# Machine-learning estimates for possibly hypothetical materials (not simulated directly)

Task: estimate the ML-DFT (r2SCAN) result for the Pb1 Te1 Y2(01-12) surface (space group R-3m).
Answer: work function φ 3.94 eV

Task: estimate the ML-DFT (r2SCAN) result for the (10-13) surface of Zr5Nb2 (space group P6/mmm).
Answer: work function φ 3.55 eV

Q: What does ML-DFT (r2SCAN) give for the Al2 Fe1(101) surface (space group I4_1/amd)?
A: The work function φ is 4.24 eV.

Q: What does ML-DFT (r2SCAN) give for the As4 Ga1 Lu2 Mn1(103) surface (space group I-42m)?
A: The work function φ is 4.43 eV.